Approximate values from a learned model (not calculations).

With ML-r²SCAN with HSE06 band edges, we obtain for silicon substituting for boron in Ba2CaB2O6 (#12) (remark: further charges may be stable) a (0/+) level's depth below the conduction band minimum of 2.34 eV. With ML-r2SCAN, we obtain for Zn6Ag5Pt (#71) a reflectivity at 450 nm of 51.4 %. Calculations on Cs2PdS2 (Immm) with ML-r2SCAN yield a band gap Eg neglecting spin-orbit coupling (r2SCAN) of 1.26 eV. With ML-r2SCAN, we obtain for ZnCu2SiO2Br2 (#42) a hole polaron effective mass of 3.28 m₀. With ML-r2SCAN, we obtain for PtCa2Si2 (#71) a C44 of 43.2 GPa. With ML-r²SCAN+rVV10, we obtain for Mg2Rb2Se3 (#12) a DOS effective mass md* of the conduction band of 0.263 m₀. With ML-r²SCAN+U and HSE06, we obtain for Ga3Sr3PGe2O14 (#150) a maximum longitudinal piezoelectric coefficient e33* of 0.40 C/m². Calculations on MoN2H2 (#194) with ML-r²SCAN+rVV10 and r²SCAN yield a hole polaron effective mass of 1.08 m₀. With ML-r2SCAN, we obtain for Rh4BiS8 (#216) a real part of the relative permittivity at 633 nm of 12.2. With ML-r2SCAN, we obtain for In3Ba7 (#186) an electronic DOS g(EF) of 0.79 per eV per atom. With ML-r2SCAN, we obtain for CuNaP (Pnma) a reflectance R(λ_dip) of 18.2 %. With ML-r2SCAN, we obtain for TiRh2Al8 (Immm) an imaginary part of the dielectric function at 633 nm of 21.9. Calculations on Nb4Li2O11 (#9) (at a temperature of 300 K) with ML-r2SCAN yield a median relaxation time of heat-carrying phonons of 3.73 ps. Calculations on Mg3Zn21Bi8As8 (Ibam) with ML-r2SCAN yield a Fermi-level density of states of 0.079 per eV per atom. Calculations on Ca8SbAs5 (I-4) with ML-r²SCAN+rVV10 yield a Ranganathan–Ostoja-Starzewski anisotropy index of 0.59. Calculations on Y8MnFe4Bi2BO24 (I41) with ML-r2SCAN yield a maximum local moment m_max of 3.71 Bohr magnetons.